* interface between Ca₅Sb₃ and CdS(0001̄): ML-r²SCAN specific interfacial energy -1.59 J/m²
* ZrTaS (space group No. 129): ML-HSE estimated energy gap 0.00 eV
* LiW3Os4 (space group I41/amd), (212) surface: ML-r²SCAN WF 4.45 eV
* interface between YAu and β-Ga₂O₃(010): ML-r²SCAN specific interfacial energy -2.74 J/m²
* Mg (magnesium metal) (space group No. 225), Se as a dilute alloying solute: ML-r²SCAN heat of solution ΔH_sol from the pure element -0.84 eV
* KGa₂OsPt (space group No. 59): ML-r²SCAN ρ(300 K) 39.1 uOhm cm
* C₁₆H₁₀Mo₂OS (space group No. 2): ML-r2SCAN+rVV10 average electron effective mass 7.4 m₀
* Zr3ScN (space group Pm-3m): ML-r²SCAN (remark: without LO-TO splitting) highest optical phonon frequency at Γ 454 1/cm